# Properties predicted by machine learning (not calculations)

ML-r2SCAN+rVV10 predicts that ML GeS in contact with NbSe<sub>2</sub> has an unrelaxed work of separation W<sub>sep</sub> of 0.34 J/m^2.
ML-r2SCAN+rVV10 gives ML MoSi<sub>2</sub>N<sub>4</sub> in contact with Pt(111) an unrelaxed work of separation W<sub>sep</sub> of 0.55 J/m^2.
ML-r2SCAN+rVV10 predicts that monolayer WSSe (Se side down) on Ru(11-20) has an unrelaxed work of separation W<sub>sep</sub> of 1.43 J/m^2.
ML-r2SCAN+rVV10 predicts that ML MoS<sub>2</sub> in contact with ZrC(100) has an unrelaxed work of separation W<sub>sep</sub> of 0.58 J/m^2.